Surrogate-model predictions

With ML-predicted r²SCAN+rVV10, we obtain for a Ti (0001)/RbI (110) junction (remark: this method failed a lab check: work of separation) an ideal work of separation (W<sub>sep</sub>) of 0.6 J/m². With ML-predicted r²SCAN+rVV10, we obtain for a Ba<sub>2</sub>SnO<sub>4</sub> (001)/AlP (110) junction an ideal work of separation (W<sub>sep</sub>) of 0.8 J/m². With ML-predicted r²SCAN+rVV10, we obtain for a Cd (0001) coating on LaAlO<sub>3</sub> (10−10) (remark: this method failed a lab check: a work of adhesion's change between two substrates) a separation work of 0.51 J/m². With ML-predicted r²SCAN+rVV10, we obtain for a Pt (111)/Co<sub>2</sub>MnGe (111) junction an ideal work of separation (W<sub>sep</sub>) of 4.6 J/m². Calculations on a PdTe (0001)/Cs<sub>2</sub>Se<sub>3</sub> (110) junction with ML-predicted r²SCAN+rVV10 (remark: this method failed a lab check: work of separation) yield an ideal work of separation (W<sub>sep</sub>) of 0.73 J/m². Calculations on a ScAl<sub>3</sub> (110)/Ca<sub>2</sub>SnO<sub>4</sub> (010) junction with ML-predicted r²SCAN+rVV10 (remark: this method failed a lab check: work of separation) yield an ideal work of separation (W<sub>sep</sub>) of 3.05 J/m². Calculations on a Dy (10-11)/AlInN<sub>2</sub> (010) [wurtzite (10-10)] junction with ML-predicted r²SCAN+rVV10 (remark: this method failed a lab check: work of separation) yield an ideal work of separation (W<sub>sep</sub>) of 3.2 J/m². Calculations on a PtF<sub>4</sub> (010)/HgCdTe<sub>2</sub> (001) [zincblende (100)] junction with ML-predicted r²SCAN+rVV10 yield an ideal work of separation (W<sub>sep</sub>) of 0.51 J/m². With ML-predicted r²SCAN+rVV10, we obtain for a MnIr (112)/ZnTiO<sub>3</sub> (10-14) junction (remark: this method failed a lab check: work of separation) an ideal work of separation (W<sub>sep</sub>) of 1.85 J/m². With ML-predicted r²SCAN+rVV10, we obtain for an Ag (111)/PrOI (001) junction (remark: this method failed a lab check: work of separation) an ideal work of separation (W<sub>sep</sub>) of 0.33 J/m². Calculations on a CoGe<sub>2</sub> (111)/ScSb (100) junction with ML-predicted r²SCAN+rVV10 yield an ideal work of separation (W<sub>sep</sub>) of 1.23 J/m². With ML-predicted r²SCAN+rVV10, we obtain for a MgAs<sub>4</sub> (101)/WO<sub>3</sub> (001) junction an ideal work of separation (W<sub>sep</sub>) of 0.77 J/m². Calculations on an Os (0001) coating on WB (112) with ML-predicted r²SCAN+rVV10 (remark: this method has passed no lab check, and failed one on pairs that react) yield a separation work of 5.29 J/m². Calculations on an Ag (100)/ZnGeAs<sub>2</sub> (100) junction with ML-predicted r²SCAN+rVV10 (remark: this method failed a lab check: work of separation) yield an ideal work of separation (W<sub>sep</sub>) of 1.29 J/m². Calculations on Pm-3m TbHg(100) on P6/mmm NbB2(10-11) with ML-predicted r²SCAN+rVV10 yield an ideal work of separation (W<sub>sep</sub>) of 2.95 J/m². Calculations on a Fe (111)/Cu (110) junction with ML-predicted r²SCAN+rVV10 yield an ideal work of separation (W<sub>sep</sub>) of 3.96 J/m².